| Formula | Functional | Remark | Work of separation [J/m²] |
|---|---|---|---|
| P42/mnm IrO2(100) on P63/mmc InGaO3(10-12) | ML-r²SCAN+rVV10 | this method failed a lab check | 2.59 |
| Bi(011̄2) on top of GdGaO₃(100) | ML-r²SCAN+rVV10 | this method failed a lab check | 0.48 |
| Ni₂Si(001) on top of Ba₃P₄(100), lattice match 3 | ML-r²SCAN+rVV10 | this method failed a lab check | 2.03 |
| TaNi₃(001) on top of Cu(111), lattice match 3 | ML-r²SCAN+rVV10 | this method failed a lab check | 3.88 |
| Mo₂GaC(0001) on top of ZnCN₂(110) | ML-r²SCAN+rVV10 | this method failed a lab check | 1.93 |
| P42/nmc ZrO2(100) on Pmn21 Cu2MgSiS4(010) | ML-r²SCAN+rVV10 | this method failed a lab check | 0.87 |
| MgAl₂C₂(101̄1) on top of Sr₂Ge(001) | ML-r²SCAN+rVV10 | this method failed a lab check | 0.96 |
| Ag₂MoO₄(110) on top of La₂Hf₂O₇(110) | ML-r²SCAN+rVV10 | this method failed a lab check | 1.04 |
| CaO(100) on top of SrS(100) | ML-r²SCAN+rVV10 | this method failed a lab check | 0.48 |
| I4/mcm TiSb2(101) on Im-3 IrP3(110), fit 2 | ML-r²SCAN+rVV10 | this method failed a lab check | 1.91 |
| PbTe(100) on top of HfSe₂(0001) | ML-r²SCAN+rVV10 | this method failed a lab check | 0.32 |
| RbBr(110) on top of tetragonal GeO₂(110) | ML-r²SCAN+rVV10 | this method failed a lab check | 0.54 |